Machine-learning estimates, not calculations

Compound	Theory	W_sep [J/m²]
TaMoN(001)/Pd7Se2(001)	ML-predicted r²SCAN+rVV10	1.82
P63/mmc Pt2Si3(10-10) on Fm-3m Ir(100)	ML-predicted r²SCAN+rVV10	4.4